Neural-network predictions for materials that may not exist (not calculations):

Calculations on Nd(SeO4)(OH) (space group Fddd) with ML-r²SCAN yield a bulk modulus K of 77 GPa.
With ML-r²SCAN, we obtain for Gd5Si3 on H-terminated diamond (001) an areal energy density of the interface of 1.3 J/m².
Calculations on a Cl(S) center in monoclinic S3SeSi2 (space group Cm) with ML-r²SCAN+rVV10 with HSE06 band edges (remark: further charges may be stable) yield a (+1/0) charge transition level above the VBM of 1.7 eV.
Calculations on tetragonal FeIrPd6 (space group P4/mmm) with ML-r²SCAN yield a bulk modulus K of 200 GPa.
With ML-HSE06, we obtain for Ni on Al's site in Ag2AlScTe4 (space group I-4) (remark: further charges may be stable) a (+1/0) charge transition level above the VBM of 0.0 eV.
With ML-HSE06, we obtain for a-Ga36Ge21S43 (remark: a learned potential made the glass) a predicted bandgap without tail states of 2.2 eV.
Calculations on amorphous Si53La38Sc9 oxynitride with 22% N with ML-r²SCAN (remark: a learned potential made the glass) yield a formation energy per atom of -2.9 eV per atom.
Calculations on PtSiAs (space group Pbca) with ML-r²SCAN (remark: without LO-TO splitting) yield a highest Γ-point phonon frequency of 469 cm^-1.
Calculations on HfTe2/1L-antimonene with ML-r²SCAN+rVV10 with HSE06 band edges (remark: this method failed a lab check) yield a barrier height Φ_Bn of 1.4 eV.
With ML-r²SCAN, we obtain for orthorhombic Ag4AlCa2 (space group Cmmm) a predicted E_gap of 0.0 eV.
Calculations on Y3Si5 on Ga2AsP(001) with ML-r²SCAN yield an areal energy density of the interface of -0.1 J/m².
With ML-r²SCAN, we obtain for trigonal Ga2Mg2S4Te (space group P-3m1) a bulk modulus K of 35 GPa.